{"formula": "Ti2Pd on Ga2AsP(110)", "xc": "ML-DFT (r2SCAN)", "interfacial energy σ [J m⁻²]": 0.14}
{"formula": "Nb5Si3 on β-Ga2O3(100)", "xc": "ML-DFT (r2SCAN)", "interfacial energy σ [J m⁻²]": 0.83}